an ML model of a dielectric-dependent hybrid with spin–orbit coupling gives the β-(AlxGa1−x)2O3 (x = 0.125)/β-Ga2O3 heterojunction (substrate: β-Ga2O3(−201)) (remark: this method failed a lab check) a barrier height for holes going from β-Al0.25Ga1.75O3 to β-Ga2O3 of -0.02 eV. an ML model of a dielectric-dependent hybrid with spin–orbit coupling gives β-Al0.5In0.25Ga1.25O3/β-Al1.25Ga0.75O3 on β-Ga2O3(−201) (remark: this method failed a lab check) a barrier height for holes going from β-Al0.5In0.25Ga1.25O3 to β-Al1.25Ga0.75O3 of 0.43 eV. an ML model of a dielectric-dependent hybrid with spin–orbit coupling predicts that the β-AlxIn1−xGaO3 (x = 0.5)/β-Al1.25In0.5Ga0.25O3 heterojunction (substrate: β-Al0.75In0.25GaO3(010)) (remark: this method failed a lab check) has a barrier height for holes going from β-Al0.5In0.5GaO3 to β-Al1.25In0.5Ga0.25O3 of 0.36 eV. an ML model of a dielectric-dependent hybrid with spin–orbit coupling predicts that the BaHfxTi1−xO3 (x = 0.75)/BaxCa1−xSnO3 (x = 0.5) heterojunction (substrate: PrScO3(001)) (remark: this method failed a lab check) has a barrier height for holes going from BaHf0.75Ti0.25O3 to Ba0.5Ca0.5SnO3 of 0.43 eV. an ML model of a dielectric-dependent hybrid with spin–orbit coupling predicts that the YInO3/Ba0.5Ca0.5Sn0.75Ti0.25O3 heterojunction (substrate: KTaO3(001)) (remark: this method failed a lab check) has a barrier height for holes going from YInO3 to Ba0.5Ca0.5Sn0.75Ti0.25O3 of 0.64 eV. an ML model of a dielectric-dependent hybrid with spin–orbit coupling predicts that the β-Al0.75In0.5Ga0.75O3/β-(AlxGa1−x)2O3 (x = 0.125) heterojunction (substrate: β-Al0.5Ga1.5O3(001)) (remark: this method failed a lab check) has a barrier height for holes going from β-Al0.75In0.5Ga0.75O3 to β-Al0.25Ga1.75O3 of 0.18 eV. an ML model of a dielectric-dependent hybrid with spin–orbit coupling predicts that the β-Al0.5In0.25Ga1.25O3/β-(AlxGa1−x)2O3 (x = 0.375) heterojunction (substrate: β-AlIn0.25Ga0.75O3(010)) (remark: this method failed a lab check) has a barrier height for holes going from β-Al0.5In0.25Ga1.25O3 to β-Al0.75Ga1.25O3 of 0.09 eV. an ML model of a dielectric-dependent hybrid with spin–orbit coupling predicts that Sr0.5Pb0.5SnO3/SrZrO3 on Ba0.5Pb0.5Hf0.5Ti0.5O3(001) (remark: this method failed a lab check) has a barrier height for holes going from Sr0.5Pb0.5SnO3 to SrZrO3 of 0.91 eV. an ML model of a dielectric-dependent hybrid with spin–orbit coupling gives the BaHfxGe1−xO3 (x = 0.5)/SrxPb1−xSnO3 (x = 0.5) heterojunction (substrate: Ba0.5Pb0.5Sn0.5Ti0.5O3(001)) (remark: this method failed a lab check) a barrier height for holes going from BaHf0.5Ge0.5O3 to Sr0.5Pb0.5SnO3 of -0.65 eV. an ML model of a dielectric-dependent hybrid with spin–orbit coupling gives the AgNbO3/PbTiO3 heterojunction (substrate: SrTiO3(001)) (remark: this method failed a lab check) a barrier height for holes going from AgNbO3 to PbTiO3 of -0.23 eV. an ML model of a dielectric-dependent hybrid with spin–orbit coupling gives the SrZrxSn1−xO3 (x = 0.25)/Ba0.5Ca0.5Hf0.75Ge0.25O3 heterojunction (substrate: SrHf0.75Ti0.25O3(001)) (remark: this method failed a lab check) a barrier height for holes going from SrZr0.25Sn0.75O3 to Ba0.5Ca0.5Hf0.75Ge0.25O3 of -0.20 eV. an ML model of a dielectric-dependent hybrid with spin–orbit coupling predicts that LaAl0.25In0.75O3/Ba0.5Sr0.5TiO3 on SrTiO3(001) (remark: this method failed a lab check) has a barrier height for holes going from LaAl0.25In0.75O3 to Ba0.5Sr0.5TiO3 of -0.06 eV. an ML model of a dielectric-dependent hybrid with spin–orbit coupling gives the KxAg1−xNbO3 (x = 0.5)/LaAlO3 heterojunction (substrate: PrScO3(001)) (remark: this method failed a lab check) a barrier height for holes going from K0.5Ag0.5NbO3 to LaAlO3 of 0.31 eV. an ML model of a dielectric-dependent hybrid with spin–orbit coupling predicts that NaTaO3/LaScO3 on LaScO3(001) (remark: this method failed a lab check) has a barrier height for holes going from NaTaO3 to LaScO3 of 0.07 eV. an ML model of a dielectric-dependent hybrid with spin–orbit coupling predicts that the SrZrxHf1−xO3 (x = 0.25)/BaTiO3 heterojunction (substrate: SrSnO3(001)) (remark: this method failed a lab check) has a barrier height for holes going from SrZr0.25Hf0.75O3 to BaTiO3 of -0.86 eV. an ML model of a dielectric-dependent hybrid with spin–orbit coupling predicts that the BaTixGe1−xO3 (x = 0.5)/La0.5Bi0.5Ga0.25Sc0.75O3 heterojunction (substrate: LaScO3(001)) (remark: this method failed a lab check) has a barrier height for holes going from BaTi0.5Ge0.5O3 to La0.5Bi0.5Ga0.25Sc0.75O3 of -0.68 eV. an ML model of a dielectric-dependent hybrid with spin–orbit coupling gives the PbSnO3/SrZrxSn1−xO3 (x = 0.25) heterojunction (substrate: Sr0.5Pb0.5Zr0.5Sn0.5O3(001)) (remark: this method failed a lab check) a barrier height for holes going from PbSnO3 to SrZr0.25Sn0.75O3 of 1.07 eV. an ML model of a dielectric-dependent hybrid with spin–orbit coupling gives the β-Al1.25In0.25Ga0.5O3/β-(AlxGa1−x)2O3 (x = 0.125) heterojunction (substrate: β-Al0.25Ga1.75O3(−201)) (remark: this method failed a lab check) a barrier height for holes going from β-Al1.25In0.25Ga0.5O3 to β-Al0.25Ga1.75O3 of -0.08 eV. an ML model of a dielectric-dependent hybrid with spin–orbit coupling predicts that the β-AlGaO3/β-Ga2O3 heterojunction (substrate: β-Al0.75Ga1.25O3(010)) (remark: this method failed a lab check) has a barrier height for holes going from β-AlGaO3 to β-Ga2O3 of -0.01 eV. an ML model of a dielectric-dependent hybrid with spin–orbit coupling predicts that the β-Al0.5In0.25Ga1.25O3/β-AlInxGa1−xO3 (x = 0.25) heterojunction (substrate: β-Al0.75Ga1.25O3(001)) (remark: this method failed a lab check) has a barrier height for holes going from β-Al0.5In0.25Ga1.25O3 to β-AlIn0.25Ga0.75O3 of 0.21 eV. an ML model of a dielectric-dependent hybrid with spin–orbit coupling predicts that the Sr0.5Pb0.5Hf0.25Ge0.75O3/YAlxIn1−xO3 (x = 0.75) heterojunction (substrate: Sr0.5Pb0.5Hf0.25Ge0.75O3(001)) (remark: this method failed a lab check) has a barrier height for holes going from Sr0.5Pb0.5Hf0.25Ge0.75O3 to YAl0.75In0.25O3 of 0.91 eV. an ML model of a dielectric-dependent hybrid with spin–orbit coupling predicts that YScO3/CaSnO3 on LaGaO3(001) (remark: this method failed a lab check) has a barrier height for holes going from YScO3 to CaSnO3 of 0.92 eV. an ML model of a dielectric-dependent hybrid with spin–orbit coupling predicts that the β-(AlxIn1−x)2O3 (x = 0.75)/β-Al0.5In0.25Ga1.25O3 heterojunction (substrate: β-AlGaO3(−201)) (remark: this method failed a lab check) has a barrier height for holes going from β-Al1.5In0.5O3 to β-Al0.5In0.25Ga1.25O3 of -0.18 eV. an ML model of a dielectric-dependent hybrid with spin–orbit coupling predicts that the PbHfxSn1−xO3 (x = 0.25)/YScO3 heterojunction (substrate: PbZr0.25Sn0.75O3(001)) (remark: this method failed a lab check) has a barrier height for holes going from PbHf0.25Sn0.75O3 to YScO3 of 0.45 eV.